Estimates for ideal, clean interfaces

{"formula": "P63/mmc Pt2B(10-10) on R3m ZrCl2(0001)", "xc": "ML-predicted r²SCAN+rVV10", "remark": "this method failed a lab check: work of separation", "work per unit area to separate the interface into two free surfaces [J/m2]": 0.38}
{"formula": "CaTiO₃(100) with a Sn(100) overlayer", "xc": "ML-predicted r²SCAN+rVV10", "remark": "this method failed a lab check: a work of adhesion's change between two substrates", "reversible work per unit area to separate the interface into two free surfaces [J/m2]": 0.57}
{"formula": "Fm-3m Cs2TeCl6(100) on R-3 BaSnF6(10-10)", "xc": "ML-predicted r²SCAN+rVV10", "work per unit area to separate the interface into two free surfaces [J/m2]": 0.34}
{"formula": "Pmmn CuTe(001)/I4₁/amd Mo₂N(100) interface", "xc": "ML-predicted r²SCAN+rVV10", "work per unit area to separate the interface into two free surfaces [J/m2]": 1.27}
{"formula": "I4/m Zr5Te4(100) on Fm-3m Pt(110)", "xc": "ML-predicted r²SCAN+rVV10", "work per unit area to separate the interface into two free surfaces [J/m2]": 3.59}
{"formula": "KTaO₃(110) with an In(101) overlayer", "xc": "ML-predicted r²SCAN+rVV10", "remark": "this method failed a lab check: a work of adhesion's change between two substrates", "reversible work per unit area to separate the interface into two free surfaces [J/m2]": 0.62}
{"formula": "P4/mmm FePt(100)/I4₁/amd Sn(110) interface", "xc": "ML-predicted r²SCAN+rVV10", "work per unit area to separate the interface into two free surfaces [J/m2]": 2.88}
{"formula": "Pm-3m Ti3AlN(110) on Fm-3m GeTe(110)", "xc": "ML-predicted r²SCAN+rVV10", "remark": "this method failed a lab check: work of separation", "work per unit area to separate the interface into two free surfaces [J/m2]": 3.4}
{"formula": "Pm3̄m PaIr₃(111)/P6₃/mmc Ti₂InN(0001) interface", "xc": "ML-predicted r²SCAN+rVV10", "work per unit area to separate the interface into two free surfaces [J/m2]": 5.06}
{"formula": "F4̄3m AlSb(110)/P4₂/mnm FeGa₃(101) interface", "xc": "ML-predicted r²SCAN+rVV10", "work per unit area to separate the interface into two free surfaces [J/m2]": 1.83}
{"formula": "Pm3̄m Pd₃Sn(100)/Fm3̄m LaSb(100) interface", "xc": "ML-predicted r²SCAN+rVV10", "work per unit area to separate the interface into two free surfaces [J/m2]": 2.4}
{"formula": "P6/mmm ScB2(0001) on P-3m1 Ge2As2Te5(0001)", "xc": "ML-predicted r²SCAN+rVV10", "remark": "this method failed a lab check: work of separation", "work per unit area to separate the interface into two free surfaces [J/m2]": 2.03}